Estimated by a model fitted to DFT

ML-r²SCAN+rVV10 run on orthorhombic CuSe₂ (010) deposited on cubic LiCl (100) (remark: this method failed a lab check: work of separation) finished: ideal work of separation (W_sep) = 0.22 J m-2
ML-r²SCAN+rVV10 run on orthorhombic perovskite BaPbO₃ (100) deposited on cubic NbRuSb (110) finished: ideal work of separation (W_sep) = 3.75 J m-2
ML-r²SCAN+rVV10 run on CsCl-type ErMg (111) deposited on trigonal La₂O₃ (0001) (remark: this method failed a lab check: work of separation) finished: ideal work of separation (W_sep) = 1.52 J m-2
ML-r²SCAN+rVV10 run on interface between Ir (001) and LaB₆ (111) (remark: this method has passed no lab check, and failed one on pairs that react) finished: separation work = 3.62 J m-2
ML-r²SCAN+rVV10 run on cubic Ca (110) deposited on MgCu2-type YPt₂ (111) finished: ideal work of separation (W_sep) = 2.49 J m-2
ML-r²SCAN+rVV10 run on face-centered cubic Rh (111) deposited on rhombohedral InSe (0001) (remark: this method failed a lab check: work of separation) finished: ideal work of separation (W_sep) = 1.19 J m-2
ML-r²SCAN+rVV10 run on CsCl-type HoRh (110) deposited on orthorhombic CaZrO₃ (100) (remark: this method failed a lab check: work of separation) finished: ideal work of separation (W_sep) = 1.91 J m-2
ML-r²SCAN+rVV10 run on cubic PdCu₃ (110) deposited on SiO₂ (110) [I-42d] (remark: this method failed a lab check: work of separation) finished: ideal work of separation (W_sep) = 1.51 J m-2